None of the values below was calculated or measured; each is a machine-learned estimate of what the named method would yield. Some random noise has been added.

In the case of SiGe containing P on the Si sublattice and an extra Hf atom between lattice sites as nearest neighbours, the association energy (energy released on pairing, with all species neutral) from ML-estimated HSE06 is about 0.7 eV.
Based on ML-estimated HSE06, the incremental interstitial binding energy for the defect in silicon made by adding one vanadium atom in an interstitial position to a vacancy decorated with two P on adjacent substitutional sites (remark: all defects neutral) is estimated at 3.0 eV.
With exchange and correlation described by ML-estimated r2SCAN, the segregation energy for a single H interstitial located at the Si(001)/ZrGe2 boundary (remark: an idealized interface) is -1.9 eV.
The ML-estimated r2SCAN data give the best-site segregation energy for C substituting for Si at the interface of SiGe(001) with an overlayer of LuSi (remark: an idealized interface) as 0.09 eV.
In the ML-estimated HSE06 description of Te occupying one Se site next to one Zr atom in an interstitial position in zinc-blende ZnSe, the neutral-state binding energy is 0.7 eV.
The ML-estimated r2SCAN prediction for the bulk-to-interface transfer energy (dopant energy at the best interface site minus that in the semiconductor) of an extra Ru atom between lattice sites at the Si(001) face beneath a layer of amorphous La0.8Si0.2O1.6 (remark: an idealized interface; a learned potential made the glass) is -1.3 eV.
For the nearest-neighbour configuration of a single In atom replacing Ge and the Cr_Si substitutional defect in SiGe (F-43m), the ML-estimated HSE06 defect binding energy (pair and separate parts all uncharged, positive means bound) is -0.01 eV.
